Estimated by a model fitted to DFT

Ba (110) on an YOF (0001) substrate
functional: ML-estimated r2SCAN+rVV10
remark: this method failed a lab check: a work of adhesion's change between two substrates
interfacial work of separation: 0.53 J m-2

triclinic Te3SeO8 (001) on a rhombohedral RbNdO2 (0001) substrate
functional: ML-estimated r2SCAN+rVV10
interfacial work of separation: 0.46 J m-2

cubic Cu (111) on a cubic V3Sb (111) substrate
functional: ML-estimated r2SCAN+rVV10
interfacial work of separation: 3.08 J m-2

Im-3m K(110) on Pm-3m TmTl(110)
functional: ML-estimated r2SCAN+rVV10
interfacial work of separation: 0.78 J m-2

trigonal IrGe4 (0001) on a hexagonal MgB2 (10-10) substrate
functional: ML-estimated r2SCAN+rVV10
interfacial work of separation: 2.68 J m-2

Fm-3m RbF(100) on P-6m2 GaSe(0001)
functional: ML-estimated r2SCAN+rVV10
interfacial work of separation: 0.17 J m-2

Ni (001) on a VSi2 (11−21) substrate
functional: ML-estimated r2SCAN+rVV10
remark: this method has passed no lab check, and failed one on pairs that react
interfacial work of separation: 4.55 J m-2

Ir (001) on a Ni2Si (101) substrate
functional: ML-estimated r2SCAN+rVV10
remark: this method has passed no lab check, and failed one on pairs that react
interfacial work of separation: 4.93 J m-2

cubic PrMg2 (100) on a tetragonal MgH2 (110) substrate
functional: ML-estimated r2SCAN+rVV10
remark: this method failed a lab check: work of separation
interfacial work of separation: 1.29 J m-2

hexagonal K3Sb (0001) on a cubic K2Te (111) substrate
functional: ML-estimated r2SCAN+rVV10
interfacial work of separation: 0.42 J m-2

R-3m MgAl2Se4(0001) on Ibam SiSe2(100)
functional: ML-estimated r2SCAN+rVV10
interfacial work of separation: 0.15 J m-2

tetragonal CsAuCl3 (112) on an orthorhombic CsCuO (100) substrate
functional: ML-estimated r2SCAN+rVV10
interfacial work of separation: 0.43 J m-2